Output of a DFT surrogate for possibly hypothetical materials (not calculations).

compound; space group; case; functional; defect formation energy [eV]
SrY2Ge4O12; P21; neutral O vacancy, O-rich; ML-r2SCAN meta-GGA; 3.3
triclinic Ca-Zn-Co-Sn compound Ca2ZnCo2Sn; P-1; neutral Zn vacancy, in the zinc-rich limit; ML-r2SCAN meta-GGA; 1.2
La3InGe; Fmm2; neutral La vacancy, La-rich; ML-r2SCAN meta-GGA; 2.0
cubic dysprosium iridium oxide Dy2Ir2O7; Fd-3m; neutral O vacancy, in the oxygen-rich limit; ML-r2SCAN meta-GGA; 3.9
Zr5VC6; C2/m; neutral V vacancy, V-rich; ML-r2SCAN meta-GGA; 5.0
Ta5Ru6Al; Immm; neutral Al vacancy, Al-rich; ML-r2SCAN meta-GGA; 2.5
Bi3AsSe3S3; C2; neutral Se vacancy, Se-rich; ML-r²SCAN+rVV10; 1.4
orthorhombic Rb3TaTe2S2; Fmm2; neutral Ta vacancy, in the tantalum-rich limit; ML-r²SCAN+rVV10; 4.9
monoclinic MgAuCdSiSe4; Pc; neutral Au vacancy, in the gold-rich limit; ML-r2SCAN meta-GGA; 0.4
orthorhombic Sr2ZnSiS5; Pnma; neutral Sr vacancy, in the strontium-rich limit; ML-r²SCAN+rVV10; 7.4
rhombohedral silver magnesium fluoride Ag6MgF12; R-3; neutral Ag vacancy, in the silver-rich limit; ML-r²SCAN+rVV10; 1.8
monoclinic CaIn2Si4O12; C2; neutral O vacancy, in the oxygen-rich limit; ML-r²SCAN+U; 5.3
triclinic PtGe15O32; P1; neutral O vacancy, in the oxygen-rich limit; ML-r2SCAN meta-GGA; 3.1
tetragonal LiTlAgInS4; I-4; neutral Ag vacancy, in the silver-rich limit; ML-r²SCAN+rVV10; 1.4
tetragonal V-Fe-Pt compound VFe2Pt; P4/mmm; neutral Pt vacancy, in the platinum-rich limit; ML-r2SCAN meta-GGA; 3.3
tetragonal Sc3Si6N11; P4bm; neutral N vacancy, in the nitrogen-rich limit; ML-r2SCAN meta-GGA; 4.2